Neural-network predictions for real and hypothetical materials (not first-principles results)

Calculations on single-layer antimonene contacted by Bi (0001) with ML-r2SCAN+rVV10 yield a W<sub>ad</sub> (unrelaxed) of 0.31 J m-2.
With ML-r2SCAN+rVV10, we obtain for single-layer ZrSe<sub>2</sub> contacted by Rh (111) a W<sub>ad</sub> (unrelaxed) of 1.57 J m-2.
Calculations on monolayer ZrS2 on NbC(100) with ML-r2SCAN+rVV10 yield a W<sub>ad</sub> (unrelaxed) of 1.06 J m-2.
With ML-r2SCAN+rVV10, we obtain for single-layer GaS contacted by Bi (01-12) a W<sub>ad</sub> (unrelaxed) of 0.27 J m-2.
With ML-r2SCAN+rVV10, we obtain for single-layer SnS contacted by Ta<sub>2</sub>Se a W<sub>ad</sub> (unrelaxed) of 0.34 J m-2.
With ML-r2SCAN+rVV10, we obtain for single-layer antimonene contacted by Os (10-10) a W<sub>ad</sub> (unrelaxed) of 3.14 J m-2.
Calculations on monolayer PdS2 on Au(100) with ML-r2SCAN+rVV10 yield a W<sub>ad</sub> (unrelaxed) of 0.79 J m-2.
Calculations on single-layer SnS<sub>2</sub> contacted by ZrSiTe with ML-r2SCAN+rVV10 yield a W<sub>ad</sub> (unrelaxed) of 0.23 J m-2.
With ML-r2SCAN+rVV10, we obtain for single-layer α-In<sub>2</sub>Se<sub>3</sub> (octahedral In down) contacted by Ti<sub>3</sub>C<sub>2</sub>Cl<sub>2</sub> a W<sub>ad</sub> (unrelaxed) of 0.25 J m-2.
Calculations on single-layer SnO contacted by NiTe<sub>2</sub> with ML-r2SCAN+rVV10 yield a W<sub>ad</sub> (unrelaxed) of 0.26 J m-2.
Calculations on single-layer α-In<sub>2</sub>Se<sub>3</sub> (tetrahedral In down) contacted by TiS<sub>2</sub> with ML-r2SCAN+rVV10 yield a W<sub>ad</sub> (unrelaxed) of 0.24 J m-2.
With ML-r2SCAN+rVV10, we obtain for single-layer SnSe<sub>2</sub> contacted by Sb (01-12) a W<sub>ad</sub> (unrelaxed) of 0.38 J m-2.
With ML-r2SCAN+rVV10, we obtain for single-layer GeS contacted by Ru (10-11) a W<sub>ad</sub> (unrelaxed) of 3.54 J m-2.
With ML-r2SCAN+rVV10, we obtain for single-layer BiOCl contacted by Nb (110) a W<sub>ad</sub> (unrelaxed) of 1.04 J m-2.
Calculations on single-layer GaSe contacted by NiAl (110) with ML-r2SCAN+rVV10 yield a W<sub>ad</sub> (unrelaxed) of 0.32 J m-2.
With ML-r2SCAN+rVV10, we obtain for single-layer WSSe (Se side down) contacted by Ag (110) a W<sub>ad</sub> (unrelaxed) of 0.67 J m-2.